Machine-learning estimates.

ML-r2SCAN+rVV10 run on tetragonal HgInGaSe4(100) surface (I-4) finished: γ_surf = 0.5 J/m^2
ML-r²SCAN run on rhombohedral BeCN2(0001) surface (R-3m) finished: γ_surf = 0.3 J/m^2
ML-r²SCAN run on monoclinic TiVWMo3(013) surface (P2_1/m) finished: γ_surf = 3.1 J/m^2
ML-r2SCAN+rVV10 run on LiNaB2Te4 (I-4), (102) surface finished: γ_surf = 0.4 J/m^2